# A fitted model's guesses for possibly hypothetical materials

| Compound | Space group | System | Theory | Surface energy [J/m2] |
|---|---|---|---|---|
| Cs5S | Pmmn, #59 | (100) surface plane | ML-DFT (r2SCAN) | 0.06 |
| PrU2O6 | P-3m1, #164 | (0001) surface plane | ML-DFT (r2SCAN) | 0.97 |
| La5Rh | C2/m, #12 | (10-1) surface plane | ML-DFT (PBEsol) | 0.73 |
| Ni2RhPt2 | Immm, #71 | (001) surface plane | ML-DFT (r2SCAN) | 2.17 |